Rough figures, taken from calculations and perturbed at random.

Property: segregation energy (from the interior of Si); system: H in an interfacial interstitial site of the Si-on-Si₀.₇₅Ge₀.₂₅(001) heterostructure (1.66×10¹⁴ atoms/cm²) (remark: the alloy is an ordered stand-in); approximate r²SCAN value: about -0.01 eV.
Note that the approximate HSE06 segregation energy (from the interior of GaN) for Se replacing N at the interface between AlN and the GaN(0001) substrate (2.85×10¹⁴ atoms/cm²) is about 0.02 eV.
What does approximate HSE06 give for the segregation energy (from the interior of Al0.25Ga0.75As) of a substitutional Zn impurity (Al or Ga site) at the Al₀.₂₅Ga₀.₇₅As/GaAs(001) interface (1.56×10¹⁴ atoms/cm²)? about 0.00 eV.
The approximate r²SCAN segregation energy (from the interior of GaP) for interstitial lithium at the interface of GaP grown on (001)-oriented silicon (1.69×10¹⁴ atoms/cm²) is about -0.35 eV.
The approximate r²SCAN functional places the segregation energy (from the interior of GaN) for Sb replacing N at the interface between Al₀.₂₅Ga₀.₇₅N and the GaN(0001) substrate (2.85×10¹⁴ atoms/cm²) at about -0.10 eV.
The approximate HSE06 data give the segregation energy (from the interior of Si0.5Ge0.5) for an interfacial Be_Ge or Be_Si defect in the Si₀.₅Ge₀.₅/Si(001) heterostructure (1.69×10¹⁴ atoms/cm²) (remark: the alloy is an ordered stand-in) as 0.1 eV.
With approximate HSE06, the segregation energy (from the interior of Si) for interstitial copper at the interface of germanium grown on (001)-oriented silicon (1.69×10¹⁴ atoms/cm²) (remark: another sort of site lies lower) is 0.08 eV.
Based on approximate r²SCAN, the segregation energy (from the interior of GaAs) for Sn in place of Ga or In at the interface of In0.25Ga0.75As on GaAs(001) (0.78×10¹⁴ per cm²) is estimated at about -0.05 eV.
The approximate r²SCAN prediction for the segregation energy (from the interior of Ge) of As_Ge or As_Si at the Si₀.₅Ge₀.₅/Ge(001) heterointerface (0.78×10¹⁴ atoms/cm²) (remark: the alloy is an ordered stand-in) is -0.14 eV.
The approximate HSE06 segregation energy (from the interior of Si) for an interfacial Tl_Ge or Tl_Si defect in the Si₀.₅Ge₀.₅/Si(111) heterostructure (1.95×10¹⁴ atoms/cm²) (remark: the alloy is an ordered stand-in) is -0.29 eV.
The approximate r²SCAN value of the segregation energy (from the interior of Si) for an interfacial Pb_Ge or Pb_Si defect in the Ge/Si(110) heterostructure (1.59×10¹⁴ atoms/cm²) is about -0.03 eV.
Approximate HSE06 predicts the segregation energy (from the interior of Ge) for thallium occupying the germanium site at the interface of GaAs grown on (001)-oriented germanium (1.55×10¹⁴ atoms/cm²) to be about -0.6 eV.
Entry for Te replacing N at the interface between Al₀.₂₅Ga₀.₇₅N and the GaN(0001) substrate (2.85×10¹⁴ atoms/cm²): approximate r²SCAN segregation energy (from the interior of GaN) = -0.02 eV.
The entry for O in an interfacial interstitial site of the Ge-on-Si₀.₂₅Ge₀.₇₅(001) heterostructure (1.59×10¹⁴ atoms/cm²) (remark: the alloy is an ordered stand-in) records the approximate HSE06 segregation energy (from the interior of Ge) as about -1.82 eV.
